Calculated results with some random noise added

Task: estimate the approximate r2SCAN result for interstitial Ru atoms in charge state +2 in cubic BN.
Answer: hopping barrier for long-range diffusion (in all three dimensions) 3.32 eV